Surrogate-model predictions (not simulated directly):

Within ML-r²SCAN, RhTe2 on 4H-SiC(0001) is found to have an interfacial energy σ of 1.05 J m-2.
Ir(111)/NaF(001) was studied in ML-r2SCAN+rVV10 with HSE06 band edges, where its n-type barrier height equals 5.04 eV.
the junction between Cd$_{0.6875}$Zn$_{0.3125}$Se and MgSe$_{0.5}$S$_{0.5}$, pseudomorphic on GaAs$_{0.9375}$P$_{0.0625}$(001) was studied in ML-HSE06 + spin-orbit coupling (remark: this method failed a lab check), where its ΔE$_v$ (Zn$_{0.3125}$Cd$_{0.6875}$Se relative to MgS$_{0.5}$Se$_{0.5}$) equals 1.18 eV.
the Ca-Mg-Zn compound Ca$_2$Mg$_4$Zn$_3$ in P$\bar{3}$ was studied in ML-r²SCAN, where its predicted band-gap energy equals 0.00 eV.
the Y-Sc-Ga compound YSc$_2$Ga$_2$ in P4/mbm was studied in ML-r²SCAN, where its free-carrier plasma frequency equals 2.67 eV.
Ca$_2$SrTeO$_6$ in P2$_1$/c was studied in ML-r²SCAN, where its ε$_∞$ equals 3.38.
Within ML-r2SCAN+rVV10 with HSE06 band edges, substitutional Ba on the K site in potassium sodium gallium antimonide K$_6$Na$_3$GaSb$_4$ in P6$_3$/mmc (optimal growth conditions for forming the defect) (remark: further charges may be stable) is found to have a defect formation enthalpy with the Fermi energy at midgap of 0.23 eV.
Within ML-r2SCAN+rVV10, the (10$\bar{1}$4) surface plane of magnesium scandium telluride MgSc$_2$Te$_4$ in R$\bar{3}$m is found to have a specific surface energy of 0.47 J m-2.
Ca$_5$La$_6$P$_{12}$Rh$_{24}$ (01$\bar{1}$8) in R3m was studied in ML-RPBE, where its E$_{ads}$(H) from RPBE equals -0.65 eV.
Within ML-GW (G0W0 from r2SCAN), the sodium cerium actinium selenide Na$_2$CeAcSe$_4$ in P2/m is found to have a predicted band-gap energy of 2.65 eV.
Within ML-r²SCAN, the La-Cu-Zn compound LaCu$_2$Zn$_9$ in I4$_1$/amd is found to have a predicted band-gap energy of 0.00 eV.
an amorphous SiO$_2$–HfO$_2$ dielectric stack incorporating a layer of Mo–Hg–O with cation fractions of 75% Mo and 25% Hg was studied in ML-r²SCAN (remark: a learned potential made the glass; this method failed a lab check; the HfO2 is largely crystalline), where its ΔV$_T$ equals -0.533 V.
Within ML-r2SCAN+rVV10 with HSE06 band edges, Na$_2$PtO$_2$(001) deposited on Ba$_3$As$_{14}$(010), fit 2 is found to have a ΔE$_v$ (Na$_2$PtO$_2$ relative to Ba$_3$As$_{14}$) of 0.38 eV.
the barium thulium cobalt oxide BaTm$_2$CoO$_5$ in Pnma was studied in ML-r2SCAN+U (remark: without LO-TO splitting), where its highest-frequency Γ mode without LO–TO splitting equals 642 cm-1.
the rubidium sodium titanium oxide RbNaTiO$_3$ in C2/c was studied in ML-r2SCAN+rVV10, where its formation energy per atom equals -2.68 eV atom⁻¹.
Within ML-HSE06, on the structure from r2SCANh, the barium magnesium sulfide BaMgS$_2$ in Pmc2$_1$ is found to have a HSE06 electronic dielectric constant of 4.35.
the Ca-Rh-Au compound Ca$_8$RhAu$_5$ in I$\bar{4}$ was studied in ML-r²SCAN, where its modulus of rigidity equals 16.0 GPa.
amorphous SiO2/HfO2 with an oxide layer of 75% Be and 25% C was studied in ML-r²SCAN (remark: a learned potential made the glass; this method failed a lab check; the HfO2 is largely crystalline), where its ΔV$_T$ equals 0.060 V.
Within ML-r²SCAN, the (10-10) surface of Ca2AlIn3Ag2 in P63/mmc is found to have a WF of 3.41 eV.
Within ML-r2SCAN+rVV10, Ba$_2$CBi (110) in I$\bar{4}$2d is found to have an ionization potential (IP) of 3.07 eV.
ZrAg$_3$TeI$_5$ in P3$_1$ was studied in ML-HSE06, where its predicted band-gap energy equals 2.08 eV.
InZn$_3$PS$_3$ (10$\bar{1}$1) in R3m (from the bulk band edges) was studied in ML-HSE06, where its ionization potential (IP) equals 6.14 eV.
Ag(111) on Sc2O3(110) (bixbyite structure) was studied in ML-r2SCAN+rVV10 with HSE06 band edges, where its n-type barrier height equals 2.60 eV.
amorphous Zr$_{0.85}$Al$_{0.15}$O$_{1.023}$N$_{0.601}$ was studied in ML-r2SCAN with HSE06's shift (remark: a learned potential made the glass; this method failed a lab check), where its predicted E$_g$ (Tauc) equals 3.31 eV.